# Output of a DFT surrogate for real and hypothetical materials (not first-principles results)

Calculations on glassy B19C8Co11Fe62 with ML-DFT (r2SCAN) (remark: a learned potential made the glass; the modulus is about 15% above a fully relaxed glass's) yield a tensile modulus of 188 GPa.
With ML-r2SCAN+rVV10, we obtain for Al0.67Nb0.33O1.83 glass (remark: a learned potential made the glass) a tensile modulus of 127 GPa.
With ML-r2SCAN+rVV10, we obtain for SiAlOxNy glass (Si:Al = 87:13, O:N = 30:70) (remark: a learned potential made the glass) a tensile modulus of 207 GPa.
Calculations on Ge47S50Te3 glass with ML-r2SCAN+rVV10 (remark: a learned potential made the glass) yield a tensile modulus of 31.1 GPa.